In contrast, Zr₂Al₀.₆₆Sn₀.₃₄C has an ML-estimated Poisson's ratio of 0.21. In contrast, HoNi₂B₂Ge has an ML-estimated C33 of 285 GPa. In contrast, AlIn₆Se₁₀ has an ML-estimated bandgap of 2.59 electron-volts. In contrast, Ce0.06P12Pr0.94Ru4 has an ML-estimated incompressibility of 181 GPa. In contrast, BaZr(GeTe₃)₃ has an ML-estimated static dielectric constant of 16.0. In contrast, Rb₂Mg₂S₂.₉₅Se₀.₀₅O₁₂ (P2₁3) has an ML-estimated refractive index of 1.5. In contrast, K₂Fe₀.₈Co₀.₂Ge₃Se₈ has an ML-estimated bandgap of 1.89 electron-volts. In contrast, AlFeAu₂ has an ML-estimated C12 of 117 GPa. In contrast, RbGdZnS3 has an ML-estimated bandgap of 3.61 electron-volts. In contrast, Ba0.9Sr0.1Pb3 has an ML-estimated C12 of 29.2 GPa. In contrast, Sb₂Te₁.₈₉Se₁.₁₁ has an ML-estimated bandgap of 0.36 electron-volts. In contrast, AgYS₂ has an ML-estimated C12 of 45.4 GPa. In contrast, Tb₂Se₃ has an ML-estimated thermal conductivity of 1.44 W m⁻¹ K⁻¹. In contrast, Ge4Ir5 has an ML-estimated Vickers hardness of 7.0 gigapascals. In contrast, Al2Ca5Bi6 has an ML-estimated thermal conductivity of 0.371 W m⁻¹ K⁻¹. In contrast, CaDy₂Al₂Se₇ has an ML-estimated highest Γ-point phonon frequency of 380 wavenumbers.